Machine-learning estimates, not calculations

rutile GeO2 (P42/mnm), B_Ge–H_i by ML-estimated HSE06 => Eb (neutral pair from neutral constituents, positive = bound) 4.31 eV
AlN, S_N–Na_i by surrogate HSE06 => Eb (S_N^{×} + Na_i^{•} -> (S_N–Na_i)^{•}, positive = bound) 0.22 eV
diamond (C), Te on a lattice site neighboring the vanadium interstitial by ML-estimated HSE06 => Eb (Fermi level in the middle of the gap, positive = bound) 1.66 eV
tetragonal SrTiO3, Fe_Ti–Na_i by surrogate HSE06 => Eb (Fe_Ti^{•} + Na_i^{•} + h⁺ -> (Fe_Ti–Na_i)^{•••}, positive = bound) 0.09 eV
2H-MoS2, Ag_Mo–La_Mo by estimated HSE06 => Eb (neutral pair from neutral constituents, positive = bound) 1.04 eV
sapphire (Al2O3), As_O–Zn_Al by estimated HSE06 => Eb (As_O^{••••} + Zn_Al^{•} -> (As_O–Zn_Al)^{•••••}, positive = bound) 2.87 eV
4H-SiC, In_Si–F_i by ML-HSE06 => Eb (In_Si^{×} + F_i^{•} -> (In_Si–F_i)^{•}, positive = bound) 0.44 eV
Si, Co_i–Si_i by surrogate HSE06 => Eb (Fermi level at the valence band maximum, positive = bound) -0.28 eV
monoclinic HfO2 (P21/c), Ta on Hf's site next to interstitial Na by ML-predicted HSE06 => Eb (Ta_Hf^{•} + Na_i^{•} -> (Ta_Hf–Na_i)^{••}, positive = bound) -0.11 eV
GaN, Se_N–Y_Ga by estimated HSE06 => Eb (Se_N^{•} + Y_Ga^{×} -> (Se_N–Y_Ga)^{•}, positive = bound) -0.18 eV
2H-WSe2, Mo_W–Sn_W by ML-predicted HSE06 => Eb (Mo_W^{×} + Sn_W′′ -> (Mo_W–Sn_W)′′, positive = bound) -0.19 eV
h-BN (P63/mmc), Na on B's site next to interstitial Co by surrogate HSE06 => Eb (Na_B′′ + Co_i^{•} -> (Na_B–Co_i)′, positive = bound) 3.44 eV
HfSiO4 (I41/amd), C on Si's site next to Ga on Si's site by ML-estimated HSE06 => Eb (C_Si′′ + Ga_Si′ -> (C_Si–Ga_Si)′′′, positive = bound) -0.25 eV
zinc-blende AlAs (F-43m), F on As's site next to Ti on Al's site by surrogate HSE06 => Eb (F_As^{••} + Ti_Al^{•} -> (F_As–Ti_Al)^{•••}, positive = bound) -0.26 eV
alpha-quartz SiO2, Be_Si–F_i by ML-estimated HSE06 => Eb (Be_Si′ + F_i^{×} -> (Be_Si–F_i)′, positive = bound) 2.36 eV
cubic BAs, O_As–Si_As by surrogate HSE06 => Eb (O_As′ + Si_As′ -> (O_As–Si_As)′′, positive = bound) -0.14 eV
c-In2O3, Re_In–Co_i by ML-estimated HSE06 => Eb (Re_In^{•} + Co_i^{•} + e⁻ -> (Re_In–Co_i)^{•}, positive = bound) 0.18 eV
cubic ZnS, Ag_Zn–Ta_Zn by ML-HSE06 => Eb (Ag_Zn′ + Ta_Zn^{•} -> (Ag_Zn–Ta_Zn)^{×}, positive = bound) 0.51 eV
cubic Sc2O3 (Ia-3), Hf on Sc's site next to interstitial F by surrogate HSE06 => Eb (Hf_Sc^{•} + F_i^{×} -> (Hf_Sc–F_i)^{•}, positive = bound) 0.01 eV
InGaZnO4 (P2/m), Si_Ga–v_Ga, alloy in an ordered configuration by ML-predicted HSE06 => Eb (Si_Ga^{•} + v_Ga^{×} -> (Si_Ga–v_Ga)^{•}, positive = bound) 0.59 eV
β-Ga2O3 (C2/m), P_Ga–Y_Ga by ML-estimated HSE06 => Eb (neutral pair from neutral constituents, positive = bound) 0.36 eV
cuprite (Cu2O), B on Cu's site next to Cl on O's site by ML-predicted HSE06 => Eb (Fermi level at the valence band maximum, positive = bound) -0.78 eV
ordered Hf0.5Zr0.5O2 (Pc), Ga_Hf–La_Hf, alloy in an ordered configuration by ML-HSE06 => Eb (Ga_Hf^{×} + La_Hf^{×} -> (Ga_Hf–La_Hf)^{×}, positive = bound) 1.11 eV
monoclinic ZrO2, Sr_Zr–Li_i by estimated HSE06 => Eb (Fermi level at the host's own trapped hole's level, positive = bound) -0.01 eV
zinc-blende GaAs (F-43m), N on As's site next to Sr on Ga's site by estimated HSE06 => Eb (N_As^{×} + Sr_Ga^{×} -> (N_As–Sr_Ga)^{×}, positive = bound) 0.96 eV
CdTe, Br_Te–Br_Te by surrogate HSE06 => Eb (neutral pair from neutral constituents, positive = bound) -0.04 eV
rhombohedral LaAlO3 (R-3c), Si_O–Zn_Al by ML-estimated HSE06 => Eb (Si_O^{×} + Zn_Al′ -> (Si_O–Zn_Al)′, positive = bound) 0.44 eV
zinc-blende InP (F-43m), As on In's site next to Ga on In's site by ML-estimated HSE06 => Eb (neutral pair from neutral constituents, positive = bound) 0.05 eV
CaF2 (Fm-3m), As on F's site next to Be on Ca's site by ML-predicted HSE06 => Eb (As_F′ + Be_Ca^{×} -> (As_F–Be_Ca)′, positive = bound) 1.89 eV
wurtzite ZnO (P63mc), In on Zn's site next to P on O's site by ML-predicted HSE06 => Eb (In_Zn^{•} + P_O^{•} -> (In_Zn–P_O)^{••}, positive = bound) -0.43 eV
sinoite (Si2N2O), B_Si–In_Si by estimated HSE06 => Eb (B_Si^{×} + In_Si^{×} -> (B_Si–In_Si)^{×}, positive = bound) 1.02 eV
GaP, N on the P site neighboring the vanadium interstitial by ML-HSE06 => Eb (Fermi level at the conduction band minimum, positive = bound) 0.65 eV